Rough figures, taken from calculations and perturbed at random

[approximate HSE06] monoclinic HfO2 [P21/c], Si substituting for Hf and Y at a site normally held by Hf side by side (remark: the host may rearrange around Y_Hf(+1)): energy lowering upon pairing, Si_Hf(+1) + Y_Hf(+1) → Si_Hf–Y_Hf(+2) = 0.72 eV
[approximate HSE06] HfZrO4 [Pc], one Mg atom in place of a host Hf atom and a single Y atom replacing Zr on neighbouring sites, an ordered alloy: transition level for -1/-3 relative to the VBM = 1.61 eV